Compound & Symmetry & Method & CBM effective mass [m_0] \\
\hline
AlHfF$_7$ & P$\bar{1}$ & ML-r2SCAN+rVV10 & 5.8 \\
Rb2Li2ZrS4 & P42/mcm & ML-r2SCAN+rVV10 & 1.08 \\